crystal  symmetry  method  atomisation energy per atom [eV atom⁻¹]
Tl₂CaPu₂O₇  P1̄, No. 2  ML-DFT-r2SCAN  5.22
La2PdV3Ga4  P-4m2  ML-DFT-r2SCAN  4.22